| Formula | Space group | System | Functional | Electron work function [eV] |
|---|---|---|---|---|
| In (indium metal) | Pm3̄n, No. 223 | (110)-oriented surface | ML-DFT-r2SCAN | 3.96 |